Rough figures, taken from calculations and perturbed at random

Within approximate HSE06, As on C's site next to Si on C's site in diamond (C) is found to have a +1/-1 thermodynamic level below the CBM of 1 eV. Within approximate HSE06, the nearest-neighbour configuration of N on the O sublattice and Ti substituting for Hf in hafnon, HfSiO4 is found to have an energy of the -2/-3 transition below the conduction band bottom of 0.21 eV. The H_i defect next to Ta occupying one Hf site in polar orthorhombic HfO2 was studied in approximate HSE06 (remark: some electrons of Ta_Hf–H_i(-5) may be the host's own; some electrons of Ta_Hf–H_i(-6) may be the host's own; Ta_Hf–H_i(-6) may not be converged), where its transition level below conduction band (-5/-6) equals 0.42 eV.